# Output of a DFT surrogate for possibly hypothetical materials (not first-principles results)

crystal; symmetry; case; theory; remark; result
Cu2Ge11S13Se2; #2; -; ML-r2SCAN; -; modulus of elasticity in shear 17.8 GPa
Fe2SiV; #40; -; ML-r2SCAN; -; mean linear CTE at 300 K 9.6 ×10⁻⁶ K⁻¹
amorphous In0.73Si0.14W0.06Mg0.07O1.63; -; -; ML-r2SCAN+rVV10; a learned potential made the glass; ΔE_form -2.07 eV atom⁻¹
InNb6Sn6; #1; -; ML-r2SCAN; -; modulus of elasticity in shear 68 GPa
BiClO3Se; #19; evaluated at temperature T = 300 K; ML-r2SCAN; -; lattice thermal conductivity without isotope scattering 0.94 W/(m·K)
LiY2Ca16; R3m; (02-21) surface; ML-r2SCAN; -; specific surface energy 0.55 J m⁻²
Al3BC36Ge33; #8; -; ML-r2SCAN; -; electronic part of the relative permittivity at the r²SCAN level 7.44
ZnSe0.6875Te0.3125/Zn0.5625Mg0.4375Se on Zn0.6875Cd0.3125S(001); -; -; ML-HSE06 with spin–orbit coupling; this method failed a lab check; band offset VBM(ZnSe0.6875Te0.3125) − VBM(Zn0.5625Mg0.4375Se) 0.96 eV